Estimated by a model fitted to DFT

We ran estimated HSE06 on the Fe_Hf-Cu_i pair in polar orthorhombic HfO2 and found that its binding energy of the complex formed via Fe_Hf(-1) + Cu_i(+2) → Fe_Hf–Cu_i(+1) is 1.02 eV.
We ran ML-HSE06 on S in place of one Si atom next to a Na_i interstitial in silicon and found that its binding energy for S_Si(0) + Na_i(+1) → S_Si–Na_i(+1) is 0.68 eV.
We ran surrogate HSE06 on Mg on Ga's site next to Ta on Ga's site in β-Ga2O3 and found that its binding energy (attraction positive) for Mg_Ga(-1) + Ta_Ga(+2) → Mg_Ga–Ta_Ga(+1) is 0.98 eV.
When an extra, interstitial Fe atom beside an extra, interstitial Cl atom in 4H-SiC is calculated with estimated HSE06, the binding energy (positive if they attract) (Cl_i(+1) + Fe_i(0) → Cl_i–Fe_i(+1)) is 0.8 eV.